Estimates from a network trained on simulations for materials that may not exist.

Task: estimate the ML-r2SCAN result for AgPd<sub>2</sub>BeSi (#129).
Answer: bulk modulus 150 GPa

Task: estimate the ML-r2SCAN+rVV10 result for Si<sub>2</sub>Bi<sub>2</sub>Pb<sub>9</sub>Se<sub>12</sub>S<sub>4</sub> (#1).
Answer: bulk modulus 33.4 GPa

Q: What does ML-r2SCAN give for YOs<sub>2</sub>C<sub>2</sub> (#70)?
A: The bulk modulus is 241 GPa.

Task: estimate the ML-r2SCAN result for SrPt<sub>5</sub>Bi (#123).
Answer: bulk modulus 135 GPa

Task: estimate the ML-r2SCAN result for SrCu2Ga3 (Cmcm).
Answer: bulk modulus 78 GPa

Q: What does ML-r2SCAN give for Sc<sub>3</sub>PtGa<sub>3</sub>Te<sub>2</sub> (#189)?
A: The bulk modulus is 80 GPa.

Task: estimate the ML-r2SCAN result for Ni<sub>6</sub>GeAl<sub>5</sub> (#123).
Answer: bulk modulus 179 GPa

Q: What does ML-r2SCAN give for Ba<sub>2</sub>Zn<sub>8</sub>CoRh (#194)?
A: The bulk modulus is 61 GPa.